{"compound": "Rh3Ir4Ge", "space_group": "P4/mmm", "method": "ML-r²SCAN", "absorptive part ε_2 of the interband dielectric function averaged from 800 to 2500 nm": 74.3}
{"compound": "Ca₄Hf₂Sn₇Ge₂Rh₇", "space_group": "Cmmm", "method": "ML-r²SCAN", "absorptive part ε_2 of the interband dielectric function averaged from 800 to 2500 nm": 28.5}
{"compound": "ZnPtGeGa", "space_group": "F4̄3m", "method": "ML-r²SCAN", "absorptive part ε_2 of the interband dielectric function averaged from 800 to 2500 nm": 30.4}
{"compound": "Ag5Au12Al2", "space_group": "Immm", "method": "ML-r²SCAN", "absorptive part ε_2 of the interband dielectric function averaged from 800 to 2500 nm": 46.1}
{"compound": "intermetallic SrMgAg", "space_group": "P4/nmm", "method": "ML-r²SCAN", "absorptive part ε_2 of the interband dielectric function averaged from 800 to 2500 nm": 29.2}
{"compound": "Ca₆Ce₁₂Nb₄Sb₂N₃O₃", "space_group": "Pmmn", "method": "ML-r²SCAN", "absorptive part ε_2 of the interband dielectric function averaged from 800 to 2500 nm": 28.1}
{"compound": "palladium tin selenide (PdSnSe₃)", "space_group": "Cmc2₁", "method": "ML-r2SCAN+rVV10", "absorptive part ε_2 of the interband dielectric function averaged from 800 to 2500 nm": 20.2}
{"compound": "yttrium magnesium carbide (Y₃MgC₃)", "space_group": "Pmma", "method": "ML-r2SCAN+rVV10", "absorptive part ε_2 of the interband dielectric function averaged from 800 to 2500 nm": 19.4}
{"compound": "intermetallic Sr₂IrAuAl₄", "space_group": "P6̄", "method": "ML-r²SCAN", "absorptive part ε_2 of the interband dielectric function averaged from 800 to 2500 nm": 31.9}
{"compound": "intermetallic Ti₅Y₄Al", "space_group": "P4/mmm", "method": "ML-r²SCAN", "absorptive part ε_2 of the interband dielectric function averaged from 800 to 2500 nm": 37.0}
{"compound": "Mg₆Ti₃B₃As₃O", "space_group": "P1", "method": "ML-r²SCAN", "absorptive part ε_2 of the interband dielectric function averaged from 800 to 2500 nm": 15.1}
{"compound": "intermetallic Sr₂PtHg₂", "space_group": "C2/m", "method": "ML-r²SCAN", "absorptive part ε_2 of the interband dielectric function averaged from 800 to 2500 nm": 29.8}
{"compound": "intermetallic Y₄AlGaCu₄", "space_group": "Pc", "method": "ML-r²SCAN", "absorptive part ε_2 of the interband dielectric function averaged from 800 to 2500 nm": 41.2}
{"compound": "protactinium cobalt sulfide (Pa₄CoS₂)", "space_group": "C2/m", "method": "ML-r²SCAN", "absorptive part ε_2 of the interband dielectric function averaged from 800 to 2500 nm": 45.8}
{"compound": "intermetallic Ta₅W₄Cu", "space_group": "P4/mmm", "method": "ML-r²SCAN", "absorptive part ε_2 of the interband dielectric function averaged from 800 to 2500 nm": 46.7}
{"compound": "NbO₂S", "space_group": "P2₁/m", "method": "ML-r2SCAN+rVV10", "absorptive part ε_2 of the interband dielectric function averaged from 800 to 2500 nm": 2.4}
{"compound": "YGa2Bi", "space_group": "P4/mmm", "method": "ML-r2SCAN+rVV10", "absorptive part ε_2 of the interband dielectric function averaged from 800 to 2500 nm": 59.7}
{"compound": "calcium scandium antimonide (Ca₂ScSb₂)", "space_group": "I4/mmm", "method": "ML-r2SCAN+rVV10", "absorptive part ε_2 of the interband dielectric function averaged from 800 to 2500 nm": 4.4}
{"compound": "intermetallic ScZr₈", "space_group": "I4/mmm", "method": "ML-r²SCAN", "absorptive part ε_2 of the interband dielectric function averaged from 800 to 2500 nm": 37.7}
{"compound": "intermetallic Sc₂Ni₂Pd", "space_group": "P4/mbm", "method": "ML-r²SCAN", "absorptive part ε_2 of the interband dielectric function averaged from 800 to 2500 nm": 41.1}
{"compound": "Tb5S7", "space_group": "C2/m", "method": "ML-r2SCAN+rVV10", "absorptive part ε_2 of the interband dielectric function averaged from 800 to 2500 nm": 4.4}
{"compound": "As₈TlS₄", "space_group": "I4/m", "method": "ML-r2SCAN+rVV10", "absorptive part ε_2 of the interband dielectric function averaged from 800 to 2500 nm": 4.1}
{"compound": "intermetallic HfTaZr", "space_group": "Fmmm", "method": "ML-r²SCAN", "absorptive part ε_2 of the interband dielectric function averaged from 800 to 2500 nm": 50.2}
{"compound": "Sc2Pd3", "space_group": "Cmcm", "method": "ML-r²SCAN", "absorptive part ε_2 of the interband dielectric function averaged from 800 to 2500 nm": 29.4}
{"compound": "intermetallic La₃Y₂₁Fe₁₂Bi₂", "space_group": "Im3̄", "method": "ML-r²SCAN", "absorptive part ε_2 of the interband dielectric function averaged from 800 to 2500 nm": 34.3}
{"compound": "zirconium tin antimonide (Zr₅SnSb₂)", "space_group": "I4/mcm", "method": "ML-r²SCAN", "absorptive part ε_2 of the interband dielectric function averaged from 800 to 2500 nm": 36.1}
{"compound": "Y₄GeBi₄Te₂Se₄", "space_group": "P2/m", "method": "ML-r2SCAN+rVV10", "absorptive part ε_2 of the interband dielectric function averaged from 800 to 2500 nm": 10.0}
{"compound": "intermetallic BaIn₃Zn₂", "space_group": "C2/m", "method": "ML-r²SCAN", "absorptive part ε_2 of the interband dielectric function averaged from 800 to 2500 nm": 49.3}
{"compound": "zirconium cobalt phosphide (Zr₂CoP)", "space_group": "Amm2", "method": "ML-r²SCAN", "absorptive part ε_2 of the interband dielectric function averaged from 800 to 2500 nm": 36.0}
{"compound": "ZrGeMo₈W₈", "space_group": "P4/mmm", "method": "ML-r²SCAN", "absorptive part ε_2 of the interband dielectric function averaged from 800 to 2500 nm": 48.4}
{"compound": "Rh4As3Se5", "space_group": "R3", "method": "ML-r²SCAN", "absorptive part ε_2 of the interband dielectric function averaged from 800 to 2500 nm": 10.7}
{"compound": "intermetallic Ca₃AgAl₃", "space_group": "C2/m", "method": "ML-r²SCAN", "absorptive part ε_2 of the interband dielectric function averaged from 800 to 2500 nm": 31.7}